Estimates, from a fitted model

ML-estimated volume per atom of W$_{4}$Cr$_{2}$O$_{11}$ is 10.6 Å³ at RT.
In Dy2F4S3O12 (C2/c), ML-estimated volume per atom is 14.47 Å³ per atom.
Table 1. Selected properties of InGdMg$_{3}$S$_{6}$. ML-estimated volume per atom: 22.1 Å³
Sn$_{2}$Co$_{2}$BaO$_{8}$ (room temperature) — ML-estimated volume per atom: 12.4 Å³/atom
Mg21Te4As18 — ML-estimated volume per atom V₀: 23.3 Å³
Per our discussion, GdPS$_{2}$O has an ML-estimated volume per atom of 15.37 Å³ per atom.
Exercise 4. Use the fact that the ML-estimated average volume per atom of Rb2Mg2Si2NiO8 is 14.48 Å³/atom.
Yes — the room-temperature ML-estimated mean atomic volume of WCoSO$_{6}$ (P2$_{1}$2$_{1}$2, #18) is 12.38 Å³.